ML estimates for materials that may not exist (not first-principles results)

## BiPt9Zr2 (P4/mmm)
ML-r2SCAN results
plasma frequency: 2.29 eV

## Ni14CoCr (Amm2)
ML-r2SCAN results
plasma frequency: 4.12 eV

## AuAsF (Pc)
ML-r²SCAN+rVV10 results
plasma frequency: 1.96 eV

## PrZr2FeSi3 (Cmcm)
ML-r2SCAN results
plasma frequency: 1.80 eV

## InAu2Ca6 (Immm)
ML-r2SCAN results
plasma frequency: 2.22 eV

## Sr5Ge5Ir2Pt2 (P21)
ML-r2SCAN results
plasma frequency: 2.34 eV

## La3MnBe4BPd24 (P-3m1)
ML-r2SCAN results
plasma frequency: 3.11 eV

## Pt2Mg3Ba (C2/m)
ML-r2SCAN results
plasma frequency: 3.39 eV

## HgSrNa (P-3m1)
ML-r²SCAN+rVV10 results
plasma frequency: 3.38 eV

## YbAgSb (Pnma)
ML-r2SCAN results
plasma frequency: 1.26 eV

## Ni12Fe3V3Nb2Hf2 (C2/m)
ML-r2SCAN results
plasma frequency: 2.26 eV

## Zn3Zr4 (P6/mmm)
ML-r2SCAN results
plasma frequency: 3.96 eV

## Mo3TiC4 (Cm)
ML-r2SCAN results
plasma frequency: 3.28 eV

## Cu7Sc6SrSi6 (R-3m)
ML-r²SCAN+rVV10 results
plasma frequency: 2.45 eV

## Pd2As (P63/mmc)
ML-r2SCAN results
plasma frequency: 5.32 eV

## Mg24Lu5 (I-43m)
ML-r2SCAN results
plasma frequency: 2.93 eV

## NbY3Ca (Pm-3m)
ML-r2SCAN results
plasma frequency: 2.48 eV

## Co2FeV3Sm6Si6 (P6/mmm)
ML-r2SCAN results
plasma frequency: 1.68 eV

## NbCu3 (P4/mmm)
ML-r2SCAN results
plasma frequency: 6.25 eV

## NiGeBi4 (P2/m)
ML-r²SCAN+rVV10 results
plasma frequency: 5.34 eV

## CaRhNiGe2 (I-4m2)
ML-r2SCAN results
plasma frequency: 4.25 eV

## Sr2Pd12Ge7 (P-6)
ML-r2SCAN results
plasma frequency: 2.79 eV

## GaZnAuMg (R3m)
ML-r2SCAN results
plasma frequency: 7.10 eV

## Nb2TiHfGe3 (I4mm)
ML-r2SCAN results
plasma frequency: 2.83 eV

## MnGa2Ni5Pt7 (R3m)
ML-r2SCAN results
plasma frequency: 4.39 eV

## Fe48CrGe15 (Fmm2)
ML-r2SCAN results
plasma frequency: 3.35 eV

## TaTi2C8 (C2/m)
ML-r2SCAN results
plasma frequency: 3.97 eV

## Sn6Cr6Ca (I4/m)
ML-r2SCAN results
plasma frequency: 2.01 eV

## Au6Rh2Fe (P42/mnm)
ML-r2SCAN results
plasma frequency: 4.33 eV

## Au3PtY3 (C2/m)
ML-r2SCAN results
plasma frequency: 3.11 eV

## AuV2C (R3m)
ML-r2SCAN results
plasma frequency: 4.12 eV

## Y2TeSc3 (R-3m)
ML-r2SCAN results
plasma frequency: 2.11 eV